Zn2PdHf in Pmmn, no. 59 by ML-r2SCAN => ρ × λ (worst axis) 22 ×10⁻¹⁶ Ω m²
InV3O9 in C2/c, Cr on V's site, in the growth that favours it most by ML-r2SCAN with HSE06 band edges (remark: further charges may be stable) => E_form at the VBM (q = +1) -1.1 eV
Pa3InS6 in P2_1/m, no. 11 by ML-r2SCAN => density of states at the Fermi level 0.51 per eV per atom
GaInSeTe2 in P21/m, at 300 K by ML-r2SCAN+rVV10 => cutoff frequency for 50% of the phonon heat transport 28 1/cm